## cubic PbSe(100) on top of tetragonal BiOI(001)
ML-r²SCAN+rVV10 with HSE06 band edges results
ΔE_v (PbSe relative to BiOI): 2.4 eV

## ScRe₂/Si(001), with Mg segregated at the interface
ML-r²SCAN with HSE06 band edges results
remark: this method failed a lab check
n-type Schottky barrier: 0.3 eV

## LuY3N4 in Cmmm
ML-r2SCAN results
static dielectric constant ε_0: 81

## Zr2Ga on InGaAs2(001)
ML-r²SCAN with HSE06 band edges results
remark: this method failed a lab check
n-type Schottky barrier: -0.2 eV

## rhombohedral SmSI(0001) on top of tetragonal SnSe₂(110)
ML-r²SCAN+rVV10 with HSE06 band edges results
remark: 4f levels left out
ΔE_v (SmSI relative to SnSe₂): -0.3 eV

## tetragonal ordered Be₃Zn₀.₁₂₅Cd₀.₈₇₅Se₄ in #128
ML-HSEsol results
remark: without LO-TO splitting
highest optical phonon frequency at Γ: 633 cm⁻¹

## P42/nmc ZrO2(100) on Cmce BaB2Se6(001)
ML-r²SCAN+rVV10 results
remark: this method failed a lab check
work of separation: 0.5 J m-2

## monoclinic CeMg₇Ga₇N₈ in #13
ML-HSE06 results
predicted energy gap: 0.0 eV

## cubic Ir in #225, Ba in dilute solid solution
ML-r2SCAN results
heat of solution ΔH_sol from the pure element: 5.5 eV

## orthorhombic Ag₄Y₂O₅(101) surface in #52, from the bulk band edges
ML-HSE06 results
ionization potential: 5.7 eV

## Nb2Se3 in P63/mmc, (11-23) surface
ML-LDA results
WF: 4.9 eV

## rhombohedral NiRhSi₄ in #166
ML-PBEsol results
compression modulus: 172 GPa

## Cu(111) deposited on Sc₂O₃(110) (bixbyite type)
ML-r²SCAN+rVV10 results
remark: this method failed a lab check
work of separation: 1.1 J m-2

## amorphous SbSeS (atomic ratio Sb:Se:S = 19:56:25)
ML-r²SCAN+rVV10 results
remark: a learned potential made the glass
formation energy per atom: 0.0 eV atom⁻¹

## triclinic CaMgCr(PO₄)₂ in #2
ML-r²SCAN+U results
hole eff. mass: 25 mₑ

## TlAl3N4 in Pmn21, (010) surface
ML-r2SCAN results
ionization potential: 5.5 eV

## PtSb/4H-SiC(0001)
ML-r²SCAN with HSE06 band edges results
remark: this method failed a lab check
n-type Schottky barrier: 1.6 eV

## amorphous Hf₃₃Sc₅.₈O₃₄.₃N₂₆.₉
ML-r2SCAN results
remark: a learned potential made the glass
ε(0): 24

## Au in Fm-3m, dilute Ta solute
ML-r2SCAN results
heat of solution ΔH_sol from the pure element: 0.4 eV

## monoclinic Y₄Mg₂Zr₂GeS₁₃ in #14, neutral Y vacancy (V_{Y}), Y-rich
ML-r2SCAN results
ΔE_f: 6.8 eV

## tetragonal Ti₃TcZn₂ in #123
ML-r2SCAN results
predicted energy gap: 0.0 eV

## tetragonal ordered Rb₀.₅K₀.₅NaS in #99
ML-r²SCAN+rVV10 results
electron effective mass m*: 0.3 mₑ

## stannite-type Cu₂CdGeTe₄, H in an interstitial position (Hᵢ), in the growth that favours it most
ML-r²SCAN with HSE06 band edges results
remark: further charges may be stable
defect formation energy E^f for a mid-gap Fermi level: 1.7 eV

## monoclinic Pt₂HgSiSe₂S₂ in #5, substitutional N on the Se site (N_{Se})
ML-HSE06 results
remark: further charges may be stable
ε(0/-1) − E_v: 0.2 eV

## orthorhombic LiRa₂PO₂N₂ in #36, at 300 K
ML-r²SCAN+rVV10 results
monoisotopic lattice thermal conductivity: 2.6 W/mK

## hexagonal Rh₃Pb₂Sn in #191
ML-r²SCAN+rVV10 results
compression modulus: 133 GPa

## Sc₃RuC₄/β-Ga₂O₃(100)
ML-r²SCAN with HSE06 band edges results
remark: this method failed a lab check
n-type Schottky barrier: 0.0 eV

## cubic YAs₃N₄ in #215, temperature: 300
ML-r2SCAN results
directionally averaged lattice thermal conductivity κ_l at 300 K for a monoisotopic composition (Peierls–Boltzmann equation, r2SCAN): 6 W/mK

## Mn3BiI3 in Pm-3m, neutral I vacancy, I-rich
ML-r²SCAN+rVV10 results
ΔE_f: 2.7 eV

## PtTe₂ contact to 1L-BiOBr
ML-r²SCAN+rVV10 results
work of separation without relaxation: 0.2 J m-2

## amorphous Si50Ta39Al11 oxynitride with 24% N
an ML model of a learned potential results
ρ_mass: 4.6 g cm⁻³

## cubic Si₁₄H₂₄Cl₁₂MnN₈Nb₆ in #225
ML-r²SCAN+rVV10 results
remark: without LO-TO splitting
highest optical phonon frequency at Γ: 2779 cm⁻¹